According to ML-r2SCAN, a neutral Al vacancy in Al3GaP4 in Cm (Al-rich) has a formation enthalpy of 5.33 eV.